Estimates, from a fitted model

For each compound: ML-estimated Debye temperature [K]; ML-estimated polycrystalline bulk modulus [GPa]; ML-estimated atomic volume [Å³]; ML-estimated enthalpy of formation [eV per atom]
Al2Ge5, 338 69 19.8 -0.04
Ni6V6C, 482 230 11.6 -0.28
CeSnIr2Pd, 217 155 18.7 -0.75
YTiNb, 247 79 22 -0.02
Ga2SbSe4, 200 24.1 27 -0.59
EuOs2Si2, 283 128 17.4 -0.63
Mg5P3O12Br, 591 97 12.2 -2.95
TaSi5Ni, 540 159 14.1 -0.33
Hf6Rh1.76Al5.24, 317 138 18.1 -0.63
AsRhSn, 294 128 18.5 -0.46
HfIrB, 333 255 13.3 -0.92
TaSe1.83Te0.17, 191 49.5 22 -0.87
GeP2Se4, 188 20.8 25 -0.18
Gd3Cu4Pb4, 219 73 22 -0.39
Y3.6La0.4Sb3, 246 70 28 -1.20
Tl0.95K0.05Ni2Se2, 173 46.0 20 -0.31
LaGa3Fe, 292 88 18.7 -0.50
Tb0.94Dy0.06, 171 39.5 32 -0.07
ErVTe3, 191 46.5 27 -1.00
Ba3Co2O6, 303 104 15.6 -2.26
NiP2O6 [Pa-3], 583 86 11.2 -2.19
Sm2Zn3Co6TeO14, 402 137 12.0 -1.89
Ta2SeHf3, 251 146 19.7 -0.54
La2Mn3Cu9Sb7, 251 76 19.2 -0.35